These calculated values have been blurred a little, so none is exact

{"formula": "wurtzite GaN", "case": "As on the N site next to Zn substituting for Ga", "xc": "approximate HSE06", "remark": "As_N–Zn_Ga(+3) can rearrange into a lower defect; As_N–Zn_Ga can rearrange into a lower defect", "transition level above valence band (+3/+1) [eV]": -0.03}
{"formula": "wurtzite AlN", "case": "nearest-neighbour configuration of substitutional Sc on the Al site and Ga occupying one Al site", "xc": "approximate HSE06", "remark": "at or just beyond a band edge in HSE06", "energy of the 0/-1 transition above the valence band top [eV]": 5.93}
{"formula": "monoclinic HfO2", "case": "S on O's site next to Sn on Hf's site", "xc": "approximate HSE06", "remark": "a level of S_O–Sn_Hf may be missing", "E(+2/0) − E_VBM [eV]": 1.7}
{"formula": "germanium", "case": "S at a Ge site paired with interstitial O", "xc": "approximate HSE06", "remark": "at or just beyond a band edge in HSE06", "transition level for 0/-1 relative to the VBM [eV]": 0.67}
{"formula": "bixbyite In2O3", "case": "Ga atom occupying an In site paired with Mo on the In site", "xc": "approximate HSE06", "position of the +3/+2 level above the VBM [eV]": 1.98}
{"formula": "zinc-blende SiGe", "sg": "F-43m", "case": "nearest-neighbour configuration of the Si vacancy and substitutional P on the Ge site, an ordered alloy", "xc": "approximate HSE06", "-1/-2 level, VBM-referenced [eV]": 0.95}
{"formula": "α-Al2O3", "sg": "R-3c", "case": "C_O-V_O complex", "xc": "approximate HSE06", "remark": "C_O–v_O(+4) may not be converged", "E(+4/+2) − E_VBM [eV]": 1.91}
{"formula": "4H-SiC", "case": "nearest-neighbour pair of the Si monovacancy and the V_Si defect", "xc": "approximate HSE06", "remark": "v_Si–v_Si(-1) can rearrange into a lower defect; v_Si–v_Si(-2) can rearrange into a lower defect; the host may rearrange around v_Si–v_Si(-1)", "transition level above valence band (-1/-2) [eV]": 1.78}
{"formula": "crystalline InGaZnO4, with Ga and Zn ordered in rows", "case": "V_Zn defect next to one Sn atom in place of a host In atom", "xc": "approximate HSE06", "remark": "the host may rearrange around Sn_In–v_Zn(+1); Sn_In–v_Zn can rearrange into a lower defect", "transition level above valence band (+1/-1) [eV]": 1.21}
{"formula": "β-Si3N4", "case": "Mg substituting for Si next to the Si_N substitutional defect", "xc": "approximate HSE06", "+1/0 ionization level above the VBM [eV]": 2.7}
{"formula": "cubic Y2O3", "sg": "Ia-3", "case": "Al on Y's site next to Si on Y's site", "xc": "approximate HSE06", "remark": "some electrons of Al_Y–Si_Y(-2) may be the host's own", "ε(-1/-2) − E_V [eV]": 5.65}
{"formula": "α-quartz SiO2", "sg": "P3221", "case": "C on O's site next to C on O's site", "xc": "approximate HSE06", "energy of the 0/-1 transition above the valence band top [eV]": 5.49}
{"formula": "monoclinic ZrO2", "case": "nearest-neighbour configuration of the Nb-on-Zr substitution and Cl occupying one O site", "xc": "approximate HSE06", "+4/+2 ionization level above the VBM [eV]": 1.03}
{"formula": "HfSiO4", "sg": "I41/amd", "case": "B on the Si site next to P on the Si site", "xc": "approximate HSE06", "transition level above valence band (0/-2) [eV]": 5.94}
{"formula": "zinc-blende GaAs", "sg": "F-43m", "case": "first-neighbour pair formed by one Ga atom in place of a host As atom and the Ga_As substitutional defect", "xc": "approximate HSE06", "(-1/-2) level measured from the valence band maximum [eV]": 0.83}
{"formula": "2H-WSe2", "sg": "P63/mmc", "case": "vacant W site", "xc": "approximate HSE06", "-1/-2 ionization level above the VBM [eV]": 1.18}